Approximate values: calculated results with some random noise added.

Approximate HSE06 metastable charge-state transition level (0/-1) under the CBM for a defect pair of substitutional nitrogen on the oxygen site and substitutional silicon on the aluminum site in alpha-Al₂O₃: about 0.0 eV.
Here the metastable charge-state transition level (+2/+1) referenced to the VBM for a defect pair of substitutional gallium on the aluminum site and an oxygen monovacancy in alpha-Al₂O₃ (R3̄c) is given by approximate PBE0 as about 3.26 eV.
Q: What is the approximate PBE0 Eb (Al(Sc)× + N(O)•••• → (Al(Sc)–N(O))••••, positive means attraction) for a defect pair of substitutional aluminum on the scandium site and substitutional nitrogen on the oxygen site in cubic Sc₂O₃ (Ia3̄)? A: 1.03 eV.
Note that the approximate HSE06 Em in the (0 0 1) plane for vanadium migration by the interstitial mechanism in SiC (P63mc, 4H, charge +2, unpaired electrons: 3) is 2.92 eV.
The approximate r²SCAN prediction for the vacancy formation energy of migration of the Au(Ag)–V(Ag) pair in fcc Ag is about 0.6 eV.
Our approximate dielectric-dependent hybrid+SOC estimate of the hole barrier from SrHfO₃ into PbHfO₃ for a strontium hafnate/lead hafnate heterostructure, (001) orientation, at the in-plane lattice constant of LaInO₃ is about -1.2 eV.
Turning to migration of the Cu(Al)–V(Al) pair in fcc Al, the approximate r²SCAN barrier to long-range migration in three dimensions amounts to about 0.8 eV.
Approximate r2SCAN+rVV10 | hexagonal cadmium sulfide (101̄0) on tetragonal digallium pentatelluride (100) | work per unit area to separate the interface into two free surfaces | about 0.13 J/m²
Within approximate HSE06 (VASP, unrelaxed, spin orbit: False), the impurity segregation energy from the bulk for substitutional In at Ge site 11, coordinated by 4 Ti, 2 Ge and 1 Si, on the film side of the a-Ti₀.₅₀(Si,Ge)0.50/Si₀.₅Ge₀.₅ interface (wide sample 4) comes to about -1.1 eV.
In the case of P in place of Ge or Si at the interface of Ge on Si(111) (1.95×10¹⁴ per cm²), the energy difference ΔE for Si-site substitution in bulk-like Si, measured from the main interface site from approximate r²SCAN is -0.1 eV.
For reference, the approximate r2SCAN+rVV10 with HSE06 band edges electron barrier from MoTe₂ into ZnO for hexagonal molybdenum ditelluride (0001) with a hexagonal zinc oxide (101̄0) overlayer is -0.38 eV.
The approximate HSE06 data give the interface segregation energy with respect to a bulk-like site in Si₀.₇₅Ge₀.₂₅ for Se replacing Ge or Si at the interface between Si₀.₇₅Ge₀.₂₅ and the Si(110) substrate (1.19×10¹⁴/cm²) (remark: the alloy is an ordered stand-in) as 0.1 eV.
What does approximate r²SCAN give for the charge-state transition level (+1/-1) referenced to the VBM of a defect pair of a sulfur monovacancy and hydrogen at an interstitial site in zinc blende ZnS? 1.64 eV.
